Estimated by a model fitted to DFT

[ML-estimated HSE06] wurtzite GaN in P63mc, As on N's site next to interstitial Ni: binding energy (positive if they attract) (between neutral defects) = 0.29 eV
[estimated HSE06] orthorhombic HfO2 in #29, nearest-neighbor S_{O}–F_{O} pair: binding energy (positive if they attract) (F_O(+1) + S_O(+2) → F_O–S_O(+3)) = -0.08 eV
[surrogate HSE06] orthorhombic Si2N2O in #36, nearest-neighbor B_{Si}–Ag_{Si} pair: binding energy (positive if they attract) (Ag_Si(0) + B_Si(0) → Ag_Si–B_Si(0)) = 1.21 eV
[surrogate HSE06] rutile TiO2 in P42/mnm, S on O's site next to interstitial Ti: binding energy (positive if they attract) (Fermi level at the host's own trapped hole's level) = -3.41 eV
[ML-estimated HSE06] 2H-MoS2, nearest-neighbor Lu_{Mo}–K_{Mo} pair: binding energy (positive if they attract) (Fermi level at the conduction band's bottom) = -0.74 eV
[ML-estimated HSE06] c-Si, nearest-neighbor Na_{i}–Va_{Si} pair: binding energy (positive if they attract) (v_Si(-1) + Na_i(+1) → v_Si–Na_i(0)) = 1.02 eV
[ML-estimated HSE06] low quartz (SiO2), nearest-neighbor Te_{O}–C_{Si} pair: binding energy (positive if they attract) (C_Si(+1) + Te_O(+1) → C_Si–Te_O(+2)) = 2.72 eV
[surrogate HSE06] h-BN in #194, nearest-neighbor H_{i}–Hf_{B} pair: binding energy (positive if they attract) (Hf_B(0) + H_i(-1) → Hf_B–H_i(-1)) = 1.31 eV
[ML-predicted HSE06] alpha-quartz GeO2 in P3121, S on O's site next to S on O's site: binding energy (positive if they attract) (between neutral defects) = 0.17 eV
[ML-estimated HSE06] cubic Sc2O3, nearest-neighbor Co_{i}–Zr_{Sc} pair: binding energy (positive if they attract) (Zr_Sc(-1) + Co_i(-1) → Zr_Sc–Co_i(-2)) = 0.42 eV
[estimated HSE06] zinc-blende Si0.5Ge0.5 in #216, nearest-neighbor N_{i}–Re_{Ge} pair, an ordered alloy: binding energy (positive if they attract) (between neutral defects) = 1.56 eV
[ML-estimated HSE06] cubic diamond (C), nearest-neighbor Ni_{i}–Mg_{C} pair: binding energy (positive if they attract) (Mg_C(-2) + Ni_i(0) → Mg_C–Ni_i(-2)) = 1.58 eV
[surrogate HSE06] cubic In2O3, nearest-neighbor Ga_{In}–As_{O} pair: binding energy (positive if they attract) (Fermi level at mid-gap) = 1.25 eV
[ML-predicted HSE06] MgO in Fm-3m, Ag on Mg's site next to Re on Mg's site: binding energy (positive if they attract) (Ag_Mg(-1) + Re_Mg(+2) → Ag_Mg–Re_Mg(+1)) = 1.04 eV
[ML-estimated HSE06] monoclinic InGaZnO4 in #10, nearest-neighbor Sn_{In}–Li_{Ga} pair, an ordered alloy: binding energy (positive if they attract) (between neutral defects) = 2.63 eV
[ML-estimated HSE06] alpha-SnO in P4/nmm, Si on O's site next to Ti on Sn's site: binding energy (positive if they attract) (Si_O(+4) + Ti_Sn(0) → Si_O–Ti_Sn(+4)) = 0.61 eV
[surrogate HSE06] baddeleyite (ZrO2), nearest-neighbor Sb_{Zr}–Al_{Zr} pair: binding energy (positive if they attract) (between neutral defects) = 3.35 eV
[ML-estimated HSE06] alpha-Al2O3 in R-3c, Li on Al's site next to Na on Al's site: binding energy (positive if they attract) (Li_Al(-1) + Na_Al(0) → Li_Al–Na_Al(-1)) = 1.45 eV
[ML-HSE06] zinc-blende GaAs in #216, nearest-neighbor P_{Ga}–Cu_{Ga} pair: binding energy (positive if they attract) (Cu_Ga(-2) + P_Ga(+2) → Cu_Ga–P_Ga(0)) = 1.21 eV
[ML-estimated HSE06] zinc-blende ZnTe, nearest-neighbor H_{i}–F_{Te} pair: binding energy (positive if they attract) (F_Te(-1) + H_i(-1) → F_Te–H_i(-2)) = 0.55 eV
[ML-predicted HSE06] β-Si3N4 in #176, nearest-neighbor Cr_{i}–P_{N} pair: binding energy (positive if they attract) (P_N(0) + Cr_i(-2) → P_N–Cr_i(-2)) = 1.17 eV
[ML-predicted HSE06] cuprite (Cu2O), nearest-neighbor Fe_{i}–Sc_{Cu} pair: binding energy (positive if they attract) (Sc_Cu(0) + Fe_i(+1) → Sc_Cu–Fe_i(+1)) = 0.41 eV
[ML-predicted HSE06] rutile SnO2 in P42/mnm, N on O's site next to S on O's site: binding energy (positive if they attract) (N_O(-1) + S_O(0) → N_O–S_O(-1)) = 0.14 eV
[surrogate HSE06] beta-Ga2O3, nearest-neighbor Ta_{Ga}–Ge_{Ga} pair: binding energy (positive if they attract) (between neutral defects) = 0.04 eV